- 3C-SiC (100)–Os interface: ML-r2SCAN with HSE06 band edges (remark: this method failed a lab check) Ec − EF at the interface 0.65 eV
- fcc rhodium metal, dilute Au impurity: ML-r²SCAN enthalpy of solution from the pure element 0.79 eV
- amorphous ErLaO3/monolayer WS2 gate stack: ML-r2SCAN with hybrid band edges (remark: a learned potential made the glass; this method failed a lab check; 4f levels left out) conduction band offset of the insulator with respect to the semiconductor 3.30 eV
- (HfO2)0.635(TiO2)0.323(Nb2O5)0.042 glass: ML-r²SCAN (remark: a learned potential made the glass) total dielectric constant (electronic + ionic) 22.1
- Pb3 S1 Se2 in R-3, rhombohedral, (02-21) slab, from the bulk band edges: ML-r2SCAN+rVV10 ionization energy 4.49 eV
- junction between CdTe and In0.5Al0.25Ga0.25Sb, pseudomorphic on Hg0.25Mg0.75Te(001): ML-HSE06 + SOC (remark: this method failed a lab check) conduction band offset of the second layer with respect to the first layer -0.15 eV
- Cu1 Ga2 Rh1 S5 in P1, triclinic, (10-1) slab: ML-r2SCAN+rVV10 ionization energy 5.55 eV
- Ge22Se78 glass: ML-r2SCAN+D3 (remark: a learned potential made the glass) estimated band gap excluding tail states 1.77 eV